Estimated by a model fitted to DFT

With ML-estimated r2SCAN+rVV10, we obtain for Ti-ended Ti2GaC(0001) covered by AgMg(110) (remark: this method has passed no lab check, and failed one on pairs that react) an interface separation energy of 3.1 J/m2. Calculations on a film of Ag(110) on SrPd2(111) with ML-estimated r2SCAN+rVV10 yield a work of separation per unit area of 1.8 J/m2. With ML-estimated r2SCAN+rVV10, we obtain for a film of Ta(110) on SnS2(0001) (remark: this method failed a lab check: work of separation) a work of separation per unit area of 3.7 J/m2. With ML-estimated r2SCAN+rVV10, we obtain for P63/mmc Pt2Si3(0001) on C2 Ni5Ge3(100) a work of separation per unit area of 3.4 J/m2.